Estimated by a model fitted to DFT

We ran ML-r2SCAN on Co_i diffusion in ZnTe (zinc telluride) (space group F-43m) (zinc-blende, 2+ charge state) and found that its migration barrier is 0.45 eV. When vacancy-assisted diffusion of substitutional lithium on titanium sites in TiN (titanium nitride) (space group Fm-3m) (rock-salt) is calculated with surrogate r2SCAN, the migration barrier is 3.13 eV. When the (Sc_Cd + Ta_Cd) complex in zincblende cadmium telluride is calculated with surrogate HSE06, the complex binding energy (energy cost of separating the pair) for neutral defects is -0.19 eV. We ran estimated r2SCAN on W_i diffusion in ZnS (zinc sulfide) (space group F-43m) (zinc-blende, 2+ charge state) and found that its migration barrier is 1.24 eV. We ran estimated HSE06 on Ga on O's site next to Si on Zr's site in monoclinic ZrO2 (space group P21/c) (remark: shallow levels aren't counted) and found that its charge-state transition level (3+/+) referenced to the VBM is 2.84 eV. When the (P_Al + V_N) complex in wurtzite aluminum nitride (space group P6_3mc) is calculated with ML-estimated HSE06 (remark: shallow levels aren't counted), the charge-state transition level (+/0) under the CBM is 1.77 eV. When P on Hf's site next to Te on O's site in HfO2 (space group Pca21) is calculated with ML-predicted HSE06, the complex binding energy (energy cost of separating the pair) for P_Hf^3- + Te_O^0 ⇌ (P_Hf-Te_O)^3- is 1.63 eV. We ran ML-predicted HSE06 on Ge on Al's site next to interstitial N in α-Al2O3 (space group R-3c) and found that its complex binding energy (energy cost of separating the pair) for Ge_Al^+ + N_i^- ⇌ (Ge_Al-N_i)^0 is 0.86 eV. We ran surrogate HSE06 on Au on Si's site next to interstitial vanadium (V, which isn't a vacancy) in 4H-SiC (space group P63mc) (remark: shallow levels aren't counted) and found that its charge-state transition level (2+/+) referenced to the VBM is 0.44 eV. We ran ML-predicted HSE06 on the (Se_S + V_W) complex in tungstenite (tungsten disulfide) (space group P6_3/mmc) and found that its complex binding energy (energy cost of separating the pair) for Se_S^0 + V_W^- ⇌ (Se_S-V_W)^- is 0.19 eV. We ran ML-r2SCAN on Cu_i diffusion in YF3 (yttrium fluoride) (space group Pnma) (orthorhombic, 1+ charge state) and found that its migration barrier is 1.1 eV. We ran ML-estimated HSE06 on the (Bi_Si + Mn_i) complex in c-silicon and found that its complex binding energy (energy cost of separating the pair) for Fermi level at the conduction band minimum is 0.44 eV.